Machine-learning estimates, not calculations

| compound | theory | work of separation [J/m²] |
|---|---|---|
| film of gallium fluoride (0001) on Y₆WO₁₂(101̄1) | estimated r2SCAN+rVV10 | 1.37 |